## PbMn2O4 (Fd-3m), (311) surface
ML-DFT (r2SCAN) results
ionization energy: 4.1 eV

## B6WO12 (R-3), (0001) surface
ML-DFT (r2SCAN) results
ionization energy: 8.1 eV

## (100)-oriented Cu2ZnSiSe2S2 surface (C2, No. 5)
ML-DFT (r2SCAN) results
ionization energy: 4.9 eV

## (010)-oriented Li3SbS4 surface (Pmn21, No. 31)
ML-r2SCAN+rVV10 results
ionization energy: 6.4 eV

## (100)-oriented C19H14O3 surface (Pm-3m, No. 221)
ML-r2SCAN+U+rVV10 results
ionization energy: 5.3 eV

## (101)-oriented Mg2GaGeSiN5 surface (P21, No. 4)
ML-DFT (r2SCAN) results
ionization energy: 5.0 eV

## (201)-oriented LiYAs2O7 surface (C2, No. 5)
ML-DFT (r2SCAN) results
ionization energy: 7.2 eV

## (22-3)-oriented Mg2CdO3 surface (Cc, No. 9)
ML-DFT (r2SCAN) results
ionization energy: 5.6 eV

## BaMgSn2Te2O12 (P312), (0001) surface
ML-DFT (r2SCAN) results
ionization energy: 4.8 eV

## (100)-oriented ScNbO4 surface (P21/c, No. 14)
ML-DFT (r2SCAN) results
ionization energy: 7.7 eV

## (20-3)-oriented Mn2Ga2Se5 surface (Cc, No. 9)
ML-DFT (r2SCAN) results
ionization energy: 5.6 eV

## (210)-oriented Mg2LaPaO6 surface (Fm-3m, No. 225)
ML-DFT (r2SCAN) results
ionization energy: 5.5 eV

## NiCu6HgIn6O14 (R-3), (12-32) surface
ML-DFT (PBEsol) results
ionization energy: 4.8 eV

## (110)-oriented Al6As4O15 surface (C2/c, No. 15)
ML-DFT (r2SCAN) results
ionization energy: 6.7 eV

## (010)-oriented CsNa3Li12Si4O16 surface (Pm, No. 6)
ML-DFT (r2SCAN) results
ionization energy: 4.5 eV

## (110)-oriented CsReO4 surface (Pbcn, No. 60)
ML-DFT (r2SCAN) results
ionization energy: 7.5 eV

## (001)-oriented ErCuW2O8 surface (P21/m, No. 11)
ML-DFT (r2SCAN) results
remark: 4f levels left out
ionization energy: 5.9 eV

## SnO2 (P21/c), (11-1) surface
ML-DFT (r2SCAN) results
ionization energy: 7.5 eV

## (4-3-11)-oriented Na2HfO3 surface (R-3, No. 148)
ML-r2SCAN+rVV10 results
ionization energy: 4.8 eV

## (0001)-oriented RbPa3O8 surface (R-3m, No. 166)
ML-r2SCAN+rVV10 results
ionization energy: 3.3 eV

## RuBiSe (P21/c), (100) surface
ML-r2SCAN+rVV10 results
ionization energy: 4.7 eV

## (010)-oriented K3Er2RhSe6 surface (C2/m, No. 12)
ML-DFT (r2SCAN) results
remark: 4f levels left out
ionization energy: 4.0 eV

## (0001)-oriented Rb4Zr5O12 surface (P-3m1, No. 164)
ML-r2SCAN+rVV10 results
ionization energy: 4.4 eV

## HgZnAsCl (Pmma), (001) surface
ML-r2SCAN+rVV10 results
ionization energy: 6.0 eV